formula, functional, remark, result
film of a-Hf0.8Mg0.2O1.8 on ML WSe2, ML-r2SCAN with hybrid band edges, a learned potential made the glass; this method failed a lab check, conduction-edge offset (Hf0.8Mg0.2O1.8 minus WSe2) 1.9 eV
film of a-Th0.9Sn0.1O2 on GaN, ML-r2SCAN with hybrid band edges, a learned potential made the glass; this method failed a lab check, conduction-edge offset (Th0.9Sn0.1O2 minus GaN) 1.4 eV
film of a-SiO1.71N0.19 on SiGe, ML-r2SCAN with hybrid band edges, a learned potential made the glass; this method failed a lab check, conduction-edge offset (Si1O1.71N0.19 minus SiGe) 3.4 eV
amorphous Al2Ba2O5 on SiGe, ML-r2SCAN with hybrid band edges, a learned potential made the glass; this method failed a lab check, conduction-edge offset (Al2Ba2O5 minus SiGe) 2.0 eV
film of a-Hf0.8Sr0.2O1.8 on GaAs, ML-r2SCAN with hybrid band edges, a learned potential made the glass; this method failed a lab check, conduction-edge offset (Hf0.8Sr0.2O1.8 minus GaAs) 2.1 eV
film of a-Nb0.6P0.4O2.5 on Si, ML-r2SCAN with hybrid band edges, a learned potential made the glass; this method failed a lab check, conduction-edge offset (Nb0.6P0.4O2.5 minus Si) 0.6 eV
film of a-Si0.8Sc0.2O1.63N0.18 on ML MoTe2, ML-r2SCAN with hybrid band edges, a learned potential made the glass; this method failed a lab check, conduction-edge offset (Si0.8Sc0.2O1.63N0.18 minus MoTe2) 2.1 eV
film of a-Hf0.5Zr0.5O1.45N0.36 on 4H-SiC, ML-r2SCAN with hybrid band edges, a learned potential made the glass; this method failed a lab check, conduction-edge offset (Hf0.5Zr0.5O1.45N0.36 minus 4H-SiC) 0.1 eV
amorphous Ti0.9P0.1O2.05 on GaN, ML-r2SCAN with hybrid band edges, a learned potential made the glass; this method failed a lab check, conduction-edge offset (Ti0.9P0.1O2.05 minus GaN) 0.8 eV
film of a-SnO2 on Ge, ML-r2SCAN with hybrid band edges, a learned potential made the glass; this method failed a lab check, conduction-edge offset (SnO2 minus Ge) -0.8 eV
amorphous Nb0.8Y0.2O2.3 on GaN, ML-r2SCAN with hybrid band edges, a learned potential made the glass; this method failed a lab check, conduction-edge offset (Nb0.8Y0.2O2.3 minus GaN) 0.9 eV
film of a-Si0.9Dy0.1O1.95 on GaN, ML-r2SCAN with hybrid band edges, a learned potential made the glass; this method failed a lab check; 4f levels left out, conduction-edge offset (Si0.9Dy0.1O1.95 minus GaN) 3.8 eV
film of a-Si0.9Ta0.1O1.25P0.53 on 4H-SiC, ML-r2SCAN with hybrid band edges, a learned potential made the glass; this method failed a lab check, conduction-edge offset (Si0.9Ta0.1O1.25P0.53 minus 4H-SiC) 2.2 eV
film of a-Hf0.6Sc0.4O1.8 on GaN, ML-r2SCAN with hybrid band edges, a learned potential made the glass; this method failed a lab check, conduction-edge offset (Hf0.6Sc0.4O1.8 minus GaN) 1.8 eV
amorphous Zn0.8Ta0.2O1.3 on 4H-SiC, ML-r2SCAN with hybrid band edges, a learned potential made the glass; this method failed a lab check, conduction-edge offset (Zn0.8Ta0.2O1.3 minus 4H-SiC) -1.0 eV
film of a-LuO1.71Pb0.19 on 4H-SiC, ML-r2SCAN with hybrid band edges, a learned potential made the glass; this method failed a lab check, conduction-edge offset (Lu1O1.71Pb0.19 minus 4H-SiC) -0.3 eV
film of a-Y0.9Ga0.1O1.5 on GaN, ML-r2SCAN with hybrid band edges, a learned potential made the glass; this method failed a lab check, conduction-edge offset (Y0.9Ga0.1O1.5 minus GaN) 1.3 eV
film of a-In0.9Mg0.1O1.45 on SiGe3, ML-r2SCAN with hybrid band edges, a learned potential made the glass; this method failed a lab check, conduction-edge offset (In0.9Mg0.1O1.45 minus SiGe3) -1.0 eV
film of a-Ga0.9La0.1O1.09N0.27 on ML MoSe2, ML-r2SCAN with hybrid band edges, a learned potential made the glass; this method failed a lab check, conduction-edge offset (Ga0.9La0.1O1.09N0.27 minus MoSe2) 0.3 eV
film of a-Tb0.7B0.3O1.5 on 4H-SiC, ML-r2SCAN with hybrid band edges, a learned potential made the glass; this method failed a lab check; 4f levels left out, conduction-edge offset (Tb0.7B0.3O1.5 minus 4H-SiC) 0.7 eV
film of a-Ho0.7Ti0.3O1.2N0.3 on 4H-SiC, ML-r2SCAN with hybrid band edges, a learned potential made the glass; this method failed a lab check; 4f levels left out, conduction-edge offset (Ho0.7Ti0.3O1.2N0.3 minus 4H-SiC) -0.2 eV
amorphous Ga0.8Ti0.2O1.6 on 4H-SiC, ML-r2SCAN with hybrid band edges, a learned potential made the glass; this method failed a lab check, conduction-edge offset (Ga0.8Ti0.2O1.6 minus 4H-SiC) -0.3 eV
film of a-Si0.9Ba0.1O1.9 on 4H-SiC, ML-r2SCAN with hybrid band edges, a learned potential made the glass; this method failed a lab check, conduction-edge offset (Si0.9Ba0.1O1.9 minus 4H-SiC) 2.7 eV
amorphous AlLaO3 on GaSb, ML-r2SCAN with hybrid band edges, a learned potential made the glass; this method failed a lab check, conduction-edge offset (AlLaO3 minus GaSb) 2.5 eV